A fitted model's guesses for materials that may not exist (not simulated directly).

## ScSiSe3 [R-3], N on Se's site
ML-HSE06 results
remark: further charges may be stable
transition level above valence band (0/-1): 0.5 eV

## CoSbS3 [Pnma], Co on Sb's site
ML-HSE06 results
remark: further charges may be stable
transition level above valence band (0/-1): 0.4 eV

## orthorhombic Ba3HfF10 [#63], Al_Hf
ML-HSE06 results
remark: further charges may be stable
transition level above valence band (0/-1): 2.2 eV

## SnMo2O8 [C2/m], Nb on Sn's site
ML-HSE06 results
remark: further charges may be stable
transition level above valence band (0/-1): 4.2 eV

## Cu2WS4 [I-42m], P on S's site
ML-HSE06 results
remark: further charges may be stable
transition level above valence band (0/-1): 1.2 eV

## Zn3Al2P4 [C2/c], Zn on Al's site
ML-r2SCAN with HSE06 band edges results
remark: further charges may be stable
transition level above valence band (0/-1): 0.0 eV

## orthorhombic BaHfS3 [#62], Sr_Hf
ML-DD-RSH-CAM results
remark: further charges may be stable
transition level above valence band (0/-1): 0.4 eV

## orthorhombic Ca2SiO4 [#62], Li_Ca
ML-DD-RSH-CAM results
remark: further charges may be stable
transition level above valence band (0/-1): 2.7 eV

## YAl7N8 [Cm], Mg on Al's site
ML-HSE06 results
remark: further charges may be stable
transition level above valence band (0/-1): 0.8 eV

## orthorhombic Cs2LiLuAs2 [#72], Ni_Lu
ML-HSE06 results
remark: further charges may be stable
transition level above valence band (0/-1): 0.5 eV

## rhombohedral Si5O(PO4)6 [#148], C_O
ML-r2SCAN with HSE06 band edges results
remark: further charges may be stable
transition level above valence band (0/-1): 4.4 eV

## hexagonal CaCuAs [#194], Ge_As
ML-r2SCAN with HSE06 band edges results
remark: further charges may be stable
transition level above valence band (0/-1): 0.0 eV

## S2N2 [R3], Cl on S's site
ML-PBE0 results
remark: further charges may be stable
transition level above valence band (0/-1): 1.9 eV

## tetragonal Mg2ZnCdSe4 [#115], V_Se
ML-DD-RSH-CAM results
remark: further charges may be stable
transition level above valence band (0/-1): 3.5 eV

## Li2CN2 [I4/mmm], Pm on Li's site
ML-HSE06 results
remark: further charges may be stable; 4f levels left out
transition level above valence band (0/-1): 4.6 eV

## AgCuCdSiSe4 [I-4], N on Se's site
ML-r2SCAN with HSE06 band edges results
remark: further charges may be stable
transition level above valence band (0/-1): 0.3 eV